Rough figures, taken from calculations and perturbed at random.

System: B on Ge's site next to P on Ge's site in zinc-blende SiGe (F-43m, an ordered alloy); functional: approximate HSE06; binding energy (positive if they attract) (between neutral defects): 1.59 eV.
Next is O on C's site next to S on C's site in 4H-SiC (P63mc), where approximate HSE06 puts the transition level above valence band (+1/0) at 2.7 eV.
The approximate r2SCAN value of the segregation energy (from the interior of Si) for the GaP/Si(001) heterojunction with S replacing an interfacial Si atom (sheet concentration of 1.69×10¹⁴ atoms/cm²) is about -0.2 eV.
For the binding energy (positive if they attract) (between neutral defects) of a complex of an oxygen vacancy and aluminum on the titanium site in anatase (TiO₂), approximate HSE06 yields 2.8 eV.
The table lists the approximate r2SCAN+rVV10 work of separation for an Ag(001) coating on ruthenium diboride-type OsB₂(110) as about 2.68 J/m².
The approximate r2SCAN number for the migration barrier (in all three dimensions) of interstitial silver diffusion in rhombohedral LiTaO₃ (1+ charge state) is 1.83 eV.
The approximate r2SCAN prediction for the migration barrier (within the (0 0 1) plane) of V_Ta-mediated In_Ta diffusion in WC-type TaN is about 4.36 eV.
Property: segregation energy (from the interior of Si); system: the Ge/Si(111) heterojunction with H incorporated interstitially at the interface (sheet concentration of 1.95×10¹⁴ atoms/cm²); approximate HSE06 value: about -0.05 eV.
With the approximate r2SCAN functional, the segregation energy (from the interior of GaN) for indium substituted for aluminum or gallium at the interface between AlN and the GaN(0001) substrate (sheet concentration of 0.71×10¹⁴ atoms/cm²) works out to about -0.1 eV.
Approximate HSE06 puts the migration barrier (in all three dimensions) for V_Y-mediated Be_Y diffusion in bixbyite Y₂O₃ (4- charge state) (remark: The guest and the vacancy have formal charges of one sign, so they may repel, and be kept together only by the definition) at about 2.62 eV.
Turning to Mg on B's site next to Si on B's site in h-BN (P63/mmc), the approximate HSE06 binding energy (positive if they attract) (between neutral defects) amounts to 3.84 eV.
We report the approximate r2SCAN lowest energy found relative to the nearest pair (charge 0, 2.52 Å apart) for a complex of a substitutional phosphorus atom and a substitutional aluminum atom in cubic diamond (C) as about -1.88 eV.
If approximate r2SCAN is used for a complex of scandium on the hafnium site and magnesium on the hafnium site in ordered Hf₀.₅Zr₀.₅O₂ (No. 7, ordered alloy) (remark: the host may rearrange around Mg_Hf–Sc_Hf(0)), the resulting transition level above valence band (0/-1) is 0.70 eV.
Within approximate r2SCAN+rVV10 with HSE06 band edges, the hole barrier from the lower sheet into the upper for the BiI₃/InSe vdW heterojunction (remark: this method failed a lab check: barrier for holes) comes to about 0.6 eV.
Our approximate r2SCAN estimate of the migration barrier (along [0 0 1]) for interstitial lithium diffusion in rutile SnO₂ (1+ charge state) is about 0.19 eV.
For reference, the approximate r2SCAN with HSE06 band edges hole barrier for AlN(101̄0) with a TiSi₂ overlayer (remark: this method failed its lab check) is 3.02 eV.
The value we adopt for the approximate HSE06 binding energy (positive if they attract) (between neutral defects) of a complex of phosphorus on the silicon site and oxygen on the nitrogen site in β-Si₃N₄ (remark: the host may rearrange around O_N(0)) is about 4.1 eV.
According to approximate HSE06, the binding energy (positive if they attract) (Fermi level at mid-gap) for a complex of a substitutional tellurium atom and a substitutional aluminum atom in Si equals about 1.20 eV.
